Predictions of a model fitted to DFT for possibly hypothetical materials (not calculations).

Q: What does ML-r2SCAN give for BiSiSbO6 (P-31c)?
A: The static dielectric constant is 23.

Q: What does ML-r²SCANh give for MgZnAl4Ge2N8 (Pc)?
A: The static dielectric constant is 8.

Q: What does ML-r2SCAN give for NaCdPO4 (Pnma)?
A: The static dielectric constant is 7.

Q: What does ML-r²SCAN+U and HSE06 give for Na2Li3Fe5O10 (Pna21)?
A: The static dielectric constant is 10.

Task: estimate the ML-r²SCAN and r²SCAN+rVV10 result for Ag2Sc2Se3S (C2).
Answer: static dielectric constant 13

Q: What does ML-r²SCAN and r²SCAN+rVV10 give for GaPSe3S (P1)?
A: The static dielectric constant is 9.

Q: What does ML-r²SCAN and r²SCAN+rVV10 give for Sr2GeSe4 (P21/m)?
A: The static dielectric constant is 15.

Q: What does ML-r²SCAN+U and HSE06 give for TlCdMoF6 (C2/m)?
A: The static dielectric constant is 10.

Task: estimate the ML-r²SCAN and r²SCAN+rVV10 result for BaCr2S4 (I222).
Answer: static dielectric constant 13

Q: What does ML-r2SCAN give for K5H3S5O14 (C2/m)?
A: The static dielectric constant is 5.7.

Task: estimate the ML-r2SCAN result for CeZr2Ag3I10F5 (C2/c).
Answer: static dielectric constant 12

Q: What does ML-r²SCANh give for TiZnO3 (R3m)?
A: The static dielectric constant is 34.